Neural-network predictions for known or invented materials (not simulated directly).

| Compound | Space group | Method | Remark | Result |
|---|---|---|---|---|
| amorphous (HfO2)0.625(ZrO2)0.333(Bi2O3)0.042 | - | ML-r2SCAN with HSE06's shift | a learned potential made the glass; this method failed a lab check | predicted optical band gap (Tauc) 4.69 eV |
| CsH8C12N7 | P-1 | ML-r2SCAN+rVV10 | - | predicted band gap 3.90 eV |